Estimates, from a fitted model

"Na3ScI6","ML-estimated melting temperature","853 kelvins"
"Cs3LaF6","ML-estimated melting temperature","1037 kelvins"